Estimates from a network trained on simulations for possibly hypothetical materials (not first-principles results):

According to ML-r2SCAN+rVV10, Fr2CsBr3 in P-3m1 has a me*[001] of 0.4 m₀.
At the ML-r2SCAN+rVV10 level, AgPoRb in Pmma, no. 51 shows a me*[001] of 0.20 m₀.
According to ML-DFT-r2SCAN, AgAuGa2Se4 in I-4, no. 82 has a me*[001] of 0.06 m₀.
According to ML-DFT-r2SCAN, La3MnAlS7 in Cm has a me*[001] of 3 m₀.
According to ML-DFT-r2SCAN, Cd2MgO3 in C2/c, no. 15 has a me*[001] of 0.21 m₀.
At the ML-DFT-r2SCAN level, La3SiN3S2 in P63/m shows a me*[001] of 0.8 m₀.
At the ML-r2SCAN+rVV10 level, La5NiSe8 in I-4, no. 82 shows a me*[001] of 4 m₀.
At the ML-DFT-r2SCAN level, Ag3AuO2 in R-3m, no. 166 shows a me*[001] of 0.9 m₀.
According to ML-r2SCAN+rVV10, As2In3P in Cmc21, no. 36 has a me*[001] of 0.05 m₀.
At the ML-r2SCAN+rVV10 level, AsGeSe in Pnna, no. 52 shows a me*[001] of 0.6 m₀.
According to ML-r2SCAN+rVV10, AlInPSb in P21/c, no. 14 has a me*[001] of 0.25 m₀.
According to ML-DFT-r2SCAN, TlGeSbO6 in P312 has a me*[001] of 0.20 m₀.
According to ML-DFT-r2SCAN, Al2CrGaS6 in C2/c, no. 15 has a me*[001] of 1.8 m₀.
According to ML-r2SCAN+rVV10, CaTa2Se6 in P-31m has a me*[001] of 2.5 m₀.
At the ML-DFT-r2SCAN level, Pb2Ag2GeS4 in P2/c shows a me*[001] of 0.4 m₀.
According to ML-DFT-r2SCAN, InMoO6Zr in P42nm, no. 102 has a me*[001] of 6 m₀.
According to ML-r2SCAN+U, Cd4GaMn3O10 in Amm2, no. 38 has a me*[001] of 0.7 m₀.
According to ML-DFT-r2SCAN, SrSm2Ti3O10 in Cmcm has a me*[001] of 1.1 m₀.
At the ML-DFT-r2SCAN level, Bi2Rh2ScV in Pmn21, no. 31 shows a me*[001] of 1.4 m₀.
According to ML-r2SCAN+rVV10, CsZrHgSe3 in P-1 has a me*[001] of 1.0 m₀.
At the ML-DFT-r2SCAN level, Ca2FO4V in C2/c, no. 15 shows a me*[001] of 4 m₀.
At the ML-DFT-r2SCAN level, AsCrLaNaS2 in P4, no. 75 shows a me*[001] of 2.0 m₀.
At the ML-r2SCAN+U+rVV10 level, Br4In2Ti in Pbam, no. 55 shows a me*[001] of 1.4 m₀.
According to ML-r2SCAN+U, Ag3F6Gd in I4/mmm, no. 139 has a me*[001] of 0.6 m₀.